Estimates, from a fitted model

Table. ML-estimated Debye temperature [K].
Ba2SrZr2Ni2N6 = 371
YAl2Ni5 = 417
hexagonal EuNiGe (P6₃/mmc) = 230
Mo₅Si₁.₈P₁.₂ = 426
Li₀.₀₆In₀.₉₄ = 132
Cd8Mo = 202
EuRuSi₃ = 337
SrAl3Pt = 317
CePdSi = 242
CaCr2As2 (I4/mmm) = 273
VSi2Ir2 = 320
Cu2.85Ag0.15SbSe4 = 233
C₆MoN₆Sn₂ = 227
Ir₄Ge₅ = 243
La0.9Pr0.1FeGe = 264
Ta2SnC = 297